# Machine-learning estimates for real and hypothetical materials

compound, space group, theory, remark, result
CaCoZr₂O₆, No. 148, ML-r²SCAN, -, E_form -3.09 eV atom⁻¹
TeS₂, No. 143, ML-r²SCAN and r²SCAN+rVV10, -, total (electronic + ionic) dielectric constant 13.2
Nb₈CdHgBi₄, No. 63, ML-r²SCAN, -, bulk modulus B_0 85 GPa
"Ga₀.₁₈₇₅Al₀.₈₁₂₅Sb/In₀.₉₃₇₅Al₀.₀₆₂₅As₀.₅Sb₀.₅ interface, coherently strained to (001)-oriented InP", -, ML-HSE06+SOC, this method failed a lab check, valence band step from In₀.₉₃₇₅Al₀.₀₆₂₅As₀.₅Sb₀.₅ to Al₀.₈₁₂₅Ga₀.₁₈₇₅Sb -0.13 eV